Machine-learning estimates, not calculations

| formula | method | remark | work of separation [J/m²] |
|---|---|---|---|
| MAX-phase Zr₂InN(0001)/monoclinic Nb₂O₅(100) interface | ML-predicted r2SCAN+rVV10 | this method failed a lab check: work of separation | 4.3 |
| orthorhombic YGe(010)/rhombohedral CdCl₂(0001) interface | ML-predicted r2SCAN+rVV10 | this method failed a lab check: work of separation | 0.6 |
| cubic SrCl₂(111)/loellingite FeAs₂(101) interface | ML-predicted r2SCAN+rVV10 | - | 0.4 |
| rhombohedral RbDyO₂(0001)/cubic InP(100) interface | ML-predicted r2SCAN+rVV10 | - | 0.4 |
| Fm-3m ThN(100) on P63/mmc LiO(10-12) | ML-predicted r2SCAN+rVV10 | this method failed a lab check: work of separation | 6.5 |
| orthorhombic BaPd(010)/monoclinic NbSe₃(10-1) interface | ML-predicted r2SCAN+rVV10 | - | 1.1 |
| cubic SrMg(111)/ζ-Fe2N-type V₂C(010) interface | ML-predicted r2SCAN+rVV10 | - | 2.6 |
| rhombohedral Al₂O₃(01-12)/cubic PbTe(111) interface | ML-predicted r2SCAN+rVV10 | - | 0.5 |
| CaF2-type NiSi₂(111)/rhombohedral YI₃(0001) interface | ML-predicted r2SCAN+rVV10 | this method failed a lab check: work of separation | 0.3 |
| tetragonal K₂UO₄(001)/NaCl-type TbN(100) interface | ML-predicted r2SCAN+rVV10 | - | 0.6 |
| L12 NbRh₃(100)/rhombohedral NdAlO₃(01-12) interface | ML-predicted r2SCAN+rVV10 | this method failed a lab check: work of separation | 2 |
| P-3m1 PtSe2(0001) on P63/m Si3N4(0001) | ML-predicted r2SCAN+rVV10 | this method failed a lab check: work of separation | 0.8 |